Machine-learning estimates, not calculations

crystal	theory	remark	work of separation [J/m^2]
P4/mmm TiAlN2(001) [rock salt (100)] on Fm-3m Ag(111)	ML-estimated r2SCAN+rVV10	-	1.75
I4/mmm In(001) on R-3m Ca2PI(0001)	ML-estimated r2SCAN+rVV10	this method failed a lab check: work of separation	0.21
rhombohedral zinc metagermanate (0001)/rhombohedral RbLaS2 (0001) interface	ML-estimated r2SCAN+rVV10	-	0.37
cubic NdMg2 (111)/cubic LaRh2 (111) interface	ML-estimated r2SCAN+rVV10	-	2.51
tetragonal tantalum phosphide (001)/tetragonal gold(I) iodide (001) interface	ML-estimated r2SCAN+rVV10	this method failed a lab check: work of separation	1.91
orthorhombic palladium monogermanide (111)/orthorhombic Nb5B6 (010) interface	ML-estimated r2SCAN+rVV10	-	3.58
hexagonal Zr5Si3 (10-10)/monoclinic strontium pyroborate (001) interface	ML-estimated r2SCAN+rVV10	this method failed a lab check: work of separation	1.63
cubic NdHg (111)/rhombohedral lanthanum aluminate (0001) interface	ML-estimated r2SCAN+rVV10	this method failed a lab check: work of separation	1.42
trigonal titanium disulfide (0001)/trigonal BaMg2Sb2 (0001) interface	ML-estimated r2SCAN+rVV10	-	0.72
cubic hafnium carbide (100)/trigonal CaCd2As2 (10-11) interface	ML-estimated r2SCAN+rVV10	this method failed a lab check: work of separation	0.8
cubic vanadium (100)/rhombohedral indium monoselenide (0001) interface	ML-estimated r2SCAN+rVV10	this method failed a lab check: work of separation	1.84
hexagonal ThNi2 (10-10)/cubic cadmium sulfide (110) interface	ML-estimated r2SCAN+rVV10	this method failed a lab check: work of separation	2.1
rhombohedral Ti5Al2C3 (0001)/cubic indium phosphide (111)A interface	ML-estimated r2SCAN+rVV10	this method failed a lab check: work of separation	3.33
C2/c NdB3O6(10-1) on Cmme Pb2OClF(010)	ML-estimated r2SCAN+rVV10	-	0.38
hexagonal Y5Ge3 (0001)/silica (101) (P41212) interface	ML-estimated r2SCAN+rVV10	this method failed a lab check: work of separation	3.3
cubic palladium (110)/tetragonal Si3Ge (112) [diamond structure (110)] interface	ML-estimated r2SCAN+rVV10	this method failed a lab check: work of separation	4.55
tetragonal PaAs2 (001)/tetragonal Ca2ZnN2 (001) interface	ML-estimated r2SCAN+rVV10	this method failed a lab check: work of separation	0.63
tetragonal bismuth oxyselenide (112)/trigonal neodymium oxide (01-11) interface	ML-estimated r2SCAN+rVV10	-	1.01
cubic TmTl (100)/monoclinic Ni3Sn4 (20-1) interface	ML-estimated r2SCAN+rVV10	-	2.98
cubic rhodium silicide (110)/cubic PdCu3 (110) interface	ML-estimated r2SCAN+rVV10	-	3.42
hexagonal trititanium aluminide (0001)/trigonal BaMg2As2 (0001) interface	ML-estimated r2SCAN+rVV10	this method failed a lab check: work of separation	1.59
I4/mcm CuAl2(110) on P6/mmm ScB2(0001)	ML-estimated r2SCAN+rVV10	-	3.98
orthorhombic AuSn4 (001)/cubic HoHg (111) interface	ML-estimated r2SCAN+rVV10	-	2.25
rhombohedral Bi4Se3 (0001)/rhombohedral KErS2 (10-11) interface	ML-estimated r2SCAN+rVV10	this method failed a lab check: work of separation	0.29